Estimated by a model fitted to DFT

Crystal & Theory & Remark & Result \\
\hline
cubic V$_3$Si(110) deposited on orthorhombic Ca$_3$AsN(100) & surrogate r2SCAN+rVV10 & this method failed a lab check: work of separation & work per unit area to separate the interface into two free surfaces 2.67 J/m² \\
orthorhombic ScAlO$_3$(001) deposited on orthorhombic GdAlO$_3$(100) & surrogate r2SCAN+rVV10 & - & work per unit area to separate the interface into two free surfaces 3.68 J/m² \\
cubic Ta(110) deposited on rhombohedral NdAlO$_3$(11-20) & surrogate r2SCAN+rVV10 & this method failed a lab check: work of separation & work per unit area to separate the interface into two free surfaces 2.31 J/m² \\
cubic LiGa(110) deposited on hexagonal Y$_5$Si$_3$(10-10) & surrogate r2SCAN+rVV10 & - & work per unit area to separate the interface into two free surfaces 1.89 J/m² \\
cubic ThSe(100) deposited on cubic ThRh$_3$(111) & surrogate r2SCAN+rVV10 & - & work per unit area to separate the interface into two free surfaces 2.85 J/m² \\
cubic HfMo$_2$(100) deposited on cubic TbN(100) & surrogate r2SCAN+rVV10 & this method failed a lab check: work of separation & work per unit area to separate the interface into two free surfaces 3.1 J/m² \\
cubic Fe(110) deposited on tetragonal W$_5$Si$_3$(100) & surrogate r2SCAN+rVV10 & - & work per unit area to separate the interface into two free surfaces 3.06 J/m² \\
tetragonal NbGa$_3$(112) deposited on TaN(10-11) (P-62m) & surrogate r2SCAN+rVV10 & - & work per unit area to separate the interface into two free surfaces 2.67 J/m² \\
cubic BN(110) deposited on trigonal SrSb$_2$O$_6$(10-11) & surrogate r2SCAN+rVV10 & - & work per unit area to separate the interface into two free surfaces 1.89 J/m² \\
hexagonal Zr(10-10) deposited on tetragonal Ag$_2$BaGeS$_4$(100) & surrogate r2SCAN+rVV10 & this method failed a lab check: work of separation & work per unit area to separate the interface into two free surfaces 2.42 J/m² \\
P63/m Ti3Se4(10-10) on Pm-3m ThRh3(110) & surrogate r2SCAN+rVV10 & - & work per unit area to separate the interface into two free surfaces 2.56 J/m² \\
hexagonal MoP(10-11) deposited on rhombohedral CaCN$_2$(01-12) & surrogate r2SCAN+rVV10 & this method failed a lab check: work of separation & work per unit area to separate the interface into two free surfaces 0.95 J/m² \\
cubic Co$_2$FeAl(110) deposited on cubic Rh(100) & surrogate r2SCAN+rVV10 & - & work per unit area to separate the interface into two free surfaces 4.89 J/m² \\
P6/mmm SrAg5(11-21) on R-3c IrF3(01-12) & surrogate r2SCAN+rVV10 & this method failed a lab check: work of separation & work per unit area to separate the interface into two free surfaces 2.34 J/m² \\
Fm-3m ScSe(100) on R-3m Ba3Nb2O8(01-12) & surrogate r2SCAN+rVV10 & this method failed a lab check: work of separation & work per unit area to separate the interface into two free surfaces 1.03 J/m² \\
tetragonal potassium tetrachloroplatinate (201) with a cubic indium phosphide (110) overlayer & surrogate r2SCAN+rVV10 & - & work per unit area to separate the interface into two free surfaces 0.27 J/m² \\
trigonal Co$_2$AlSi$_2$(01-11) deposited on cubic SrTl(110) & surrogate r2SCAN+rVV10 & - & work per unit area to separate the interface into two free surfaces 1.88 J/m² \\
SnO2-terminated BaSnO$_3$(001)/Ir(001) interface & surrogate r2SCAN+rVV10 & this method failed a lab check: a work of adhesion's change between two substrates & reversible work per unit area to separate the interface into two free surfaces 2.37 J/m² \\
cubic LaBi(100) deposited on cubic ScPd$_3$(111) & surrogate r2SCAN+rVV10 & - & work per unit area to separate the interface into two free surfaces 2.02 J/m² \\
tetragonal Ba$_2$Nb$_5$O$_9$(001) deposited on cubic AlSb(100) & surrogate r2SCAN+rVV10 & this method failed a lab check: work of separation & work per unit area to separate the interface into two free surfaces 1.51 J/m² \\
tetragonal CaZnF$_4$(101) deposited on rhombohedral Ba$_3$Nb$_2$O$_8$(01-12) & surrogate r2SCAN+rVV10 & - & work per unit area to separate the interface into two free surfaces 1.04 J/m² \\
P63/mmc Hf(10-10) on P63/mmc Nd(0001) & surrogate r2SCAN+rVV10 & - & work per unit area to separate the interface into two free surfaces 2.66 J/m² \\
tetragonal V$_3$B$_2$(100) deposited on tetragonal AlInAs$_2$(100) [zincblende (110)] & surrogate r2SCAN+rVV10 & this method failed a lab check: work of separation & work per unit area to separate the interface into two free surfaces 3.21 J/m² \\
cubic Ni(111) deposited on hexagonal Ni$_3$N(0001) & surrogate r2SCAN+rVV10 & - & work per unit area to separate the interface into two free surfaces 4.27 J/m² \\
orthorhombic Cu$_2$GeTe$_3$(010) deposited on cubic CdSe(100) & surrogate r2SCAN+rVV10 & this method failed a lab check: work of separation & work per unit area to separate the interface into two free surfaces 0.38 J/m² \\
cubic PtSn$_2$(110) deposited on orthorhombic LaLuO$_3$(100) & surrogate r2SCAN+rVV10 & this method failed a lab check: work of separation & work per unit area to separate the interface into two free surfaces 0.92 J/m² \\
Fm-3m PrH2(111) on P4mm BaTiO3(100) & surrogate r2SCAN+rVV10 & this method failed a lab check: work of separation & work per unit area to separate the interface into two free surfaces 1.58 J/m² \\
rhombohedral Ba$_3$V$_2$O$_8$(01-12) deposited on tetragonal LaCuOSe(102) & surrogate r2SCAN+rVV10 & - & work per unit area to separate the interface into two free surfaces 0.88 J/m² \\
R-3m PdCoO2(01-15) on Pm-3m ScAl3(100) & surrogate r2SCAN+rVV10 & - & work per unit area to separate the interface into two free surfaces 3.93 J/m² \\
tetragonal YSi$_2$(001) deposited on cubic KMgF$_3$(100) & surrogate r2SCAN+rVV10 & this method failed a lab check: work of separation & work per unit area to separate the interface into two free surfaces 0.47 J/m² \\
SrSnO$_3$(001)/Ir(111) interface & surrogate r2SCAN+rVV10 & this method failed a lab check: a work of adhesion's change between two substrates & reversible work per unit area to separate the interface into two free surfaces 1.86 J/m² \\
cubic ZnTe(111)A deposited on hexagonal CdSe(0001)A & surrogate r2SCAN+rVV10 & - & work per unit area to separate the interface into two free surfaces 0.75 J/m² \\